Cr3Ge/CdSe (000-1) interface / ML-DFT (r2SCAN) / interface energy 1.40 J/m²
PtIn2/Ga2AsP (110) interface / ML-DFT (r2SCAN) / interface energy 0.99 J/m²